Machine-learning estimates, not calculations

cubic CdTe, bromine substituting for tellurium next to interstitial chromium / estimated HSE06 / charge-conserving binding energy for Br_Te(+1) + Cr_i(0) + e⁻ → Br_Te–Cr_i(0): 0.3 eV
zinc-blende ZnS, Cl_S-Mn_i complex / ML-predicted HSE06 / Fermi-level-dependent binding energy at the conduction band's bottom: 0.76 eV